Within ML-r2SCAN meta-GGA, the (012) surface of ScZrFe10 (Pmmm) is found to have a surface energy σ of 2.31 J m-2.
Within ML-r2SCAN meta-GGA, a CCa2(111) slab (#227) is found to have a surface energy σ of 0.55 J m-2.